ML estimates for possibly hypothetical materials:

crystal, symmetry, functional, interband ε2 (5 eV)
AlSn4PPd, P3121, ML-r²SCAN+rVV10, 7.17
Rh3In2Al, No. 10, ML-r²SCAN, 7.50